Machine-learning estimates (not simulated directly).

Hf3GaAg in Cmcm, orthorhombic, (0 0 1) slab by ML-r²SCAN -> surface energy γ 1.79 J m-2
CdPdO3 in C2221, (110) surface by ML-r²SCAN -> surface energy γ 1.36 J m-2